Machine-learning estimates, not calculations

Crystal & Functional & Remark & Work of separation W_sep [J/m²] \\
\hline
P-31c Ti6O(0001) on P-6m2 GaSe(0001) & estimated r²SCAN+rVV10 & this method failed a lab check: work of separation & 2.11 \\
C2/m TaSb2(20-1) on Fm-3m SrO(100) & estimated r²SCAN+rVV10 & this method failed a lab check: work of separation & 0.59 \\